Rough figures, taken from calculations and perturbed at random

Ga2O3 (C2/m), Ca migration by the vacancy mechanism, β-phase, on Ga's site, paired with a vacancy of Ga, charge -4 by approximate r2SCAN meta-GGA (remark: The guest and the vacancy have formal charges of one sign, so they may repel, and be kept together only by the definition; In r2SCAN a form with the empty site further from the guest, or the host further rearranged, lies up to 0.5 eV below the lowest compact form; The r2SCAN search in 90 sites also met a path whose top is at only about 1.8 eV) => E<sub>m</sub> along [0 1 0] 2.14 eV
HfO2 (Pca21), Ti on Hf's site next to interstitial O by approximate HSE06 hybrid DFT => (+2/0) level relative to the valence band maximum 1.47 eV
wurtzite GaN (#186), In substituting for Ga next to Mn substituting for Ga by approximate HSE06 hybrid DFT => (0/−1) level's depth below the conduction band minimum 1.54 eV
rutile GeO<sub>2</sub>, vanadium diffusing interstitially, q=+2, unpaired electrons: 3 by approximate r2SCAN meta-GGA => E<sub>m</sub> along [0 0 1] 1.56 eV
c-Si, B on a lattice site next to B on a lattice site by approximate HSE06 hybrid DFT => (0/−2) level relative to the valence band maximum -0.47 eV
C (Fd-3m), vacancy of C next to a vacancy of C by approximate HSE06 hybrid DFT => pair binding energy (E<sub>F</sub> = E<sub>v</sub> + E<sub>g</sub>/2, positive if bound) 2.86 eV
zincblende GaSb, Cl diffusing interstitially, q=-1 by approximate r2SCAN meta-GGA => 3D migration barrier 0.65 eV
α-quartz SiO<sub>2</sub> (#154), B substituting for Si next to the F interstitial by approximate HSE06 hybrid DFT (remark: B_Si–F_i(0) can rearrange into a lower defect; B_Si–F_i can rearrange into a lower defect; F_i can rearrange into a lower defect) => pair binding energy (B<sub>Si</sub><sup>0</sup> + F<sub>i</sub><sup>0</sup> ⇌ (B<sub>Si</sub>–F<sub>i</sub>)<sup>0</sup>, positive if bound) 2.85 eV